Estimates for ideal, clean interfaces

CdS(110) [F-43m]/SnSe(010) [Cmcm] by estimated r2SCAN+rVV10 => ideal work of separation 0.4 J m-2
TiS2(0001) [P-3m1]/Sr2NI(0001) [R-3m] by estimated r2SCAN+rVV10 => ideal work of separation 0.2 J m-2
Cu6Sn5(001) [C2/c]/CdTe(110) [F-43m] by estimated r2SCAN+rVV10 (remark: this method failed a lab check: work of separation) => ideal work of separation 0.7 J m-2
P63/mmc Ti(0001) on P63/mmc K3P(10-10) by estimated r2SCAN+rVV10 (remark: this method failed a lab check: work of separation) => ideal work of separation 1.1 J m-2
Sr2NI(11-20) [R-3m]/GaP(110) [F-43m] by estimated r2SCAN+rVV10 => ideal work of separation 0.6 J m-2
Sc3InN(100) [Pm-3m]/GaN(110) [F-43m] by estimated r2SCAN+rVV10 (remark: this method failed a lab check: work of separation) => ideal work of separation 2.9 J m-2
P63/mmc Sr(0001) on Pm-3n Nb3Au(100) by estimated r2SCAN+rVV10 => ideal work of separation 2.2 J m-2
NbO(100) [Pm-3m]/CrB(010) [Cmcm] by estimated r2SCAN+rVV10 => ideal work of separation 6.4 J m-2
P63/mmc Co(0001) on Cmcm HfGe2(010) by estimated r2SCAN+rVV10 => ideal work of separation 3.6 J m-2
Nb2AlC(10-10) [P63/mmc]/GaN(110) [F-43m] by estimated r2SCAN+rVV10 (remark: this method failed a lab check: work of separation) => ideal work of separation 2.2 J m-2
P63/mmc Os(10-11) on Cmce CoGe2(201) by estimated r2SCAN+rVV10 => ideal work of separation 4.1 J m-2
MoB(001) [I41/amd]/Li(100) [Im-3m] by estimated r2SCAN+rVV10 => ideal work of separation 2.1 J m-2
Pmmn Cu3Sn(100) on Pm-3m ScRh3(111) by estimated r2SCAN+rVV10 => ideal work of separation 3.6 J m-2
LaPd3(100) [Pm-3m]/YPt3(110) [Pm-3m] by estimated r2SCAN+rVV10 => ideal work of separation 3.7 J m-2
Yb(111) [Fm-3m]/WSi2(001) [I4/mmm] by estimated r2SCAN+rVV10 => ideal work of separation 3 J m-2
Os(0001)/Li2SiO3(100) (lithium metasilicate type) interface by estimated r2SCAN+rVV10 (remark: this method failed a lab check: a work of adhesion's change between two substrates) => ideal work of separation 0.6 J m-2
HfSe3(001) [P21/m]/Bi2Te3(0001) [R-3m] by estimated r2SCAN+rVV10 => ideal work of separation 0.3 J m-2
Ba2ZrO4(001) [I4/mmm]/CoCr2O4(100) [Fd-3m] by estimated r2SCAN+rVV10 => ideal work of separation 1.7 J m-2
P63/mcm Y5Si3(0001) on Fm-3m Ir(100) by estimated r2SCAN+rVV10 => ideal work of separation 5.1 J m-2
Co2FeAl(111) [Fm-3m]/InBi(001) [P4/nmm] by estimated r2SCAN+rVV10 => ideal work of separation 2.3 J m-2
Fm-3m Pb(100) on C2/m Nb2Se(001) by estimated r2SCAN+rVV10 => ideal work of separation 0.8 J m-2
La2BiO2(101) [I4/mmm]/YSi2(10-10) [P6/mmm] by estimated r2SCAN+rVV10 => ideal work of separation 1.1 J m-2
MoO2(010) [P21/c]/YSi(010) [Cmcm] by estimated r2SCAN+rVV10 => ideal work of separation 2.1 J m-2
Fm-3m NbC(100) on I4/mcm Ba3SiO5(001) by estimated r2SCAN+rVV10 (remark: this method failed a lab check: work of separation) => ideal work of separation 1.1 J m-2
Pm-3m Cu3Au(100) on P63/mmc V2GaC(0001) by estimated r2SCAN+rVV10 => ideal work of separation 4.5 J m-2
I4/mmm In(001) on R-3m Sr2NBr(0001) by estimated r2SCAN+rVV10 (remark: this method failed a lab check: work of separation) => ideal work of separation 0.3 J m-2
Fd-3m Ge(100) on I-42d CuInSe2(110) by estimated r2SCAN+rVV10 => ideal work of separation 0.9 J m-2
YIr2(111) [Fd-3m]/Rh2P(111) [Fm-3m] by estimated r2SCAN+rVV10 => ideal work of separation 3.1 J m-2
Fm-3m NbC(100) on R-3 BaSnF6(01-12) by estimated r2SCAN+rVV10 (remark: this method failed a lab check: work of separation) => ideal work of separation 0.7 J m-2
RuSb2(010) [Pnnm]/Ge(100) [Fd-3m] by estimated r2SCAN+rVV10 => ideal work of separation 1.8 J m-2
Hf5Te4(100) [I4/m]/Cu3Au(100) [Pm-3m] by estimated r2SCAN+rVV10 => ideal work of separation 1.6 J m-2
Ag(001)/B-terminated VB2(0001) (aluminium diboride type) interface by estimated r2SCAN+rVV10 (remark: this method has passed no lab check, and failed one on pairs that react) => ideal work of separation 2.4 J m-2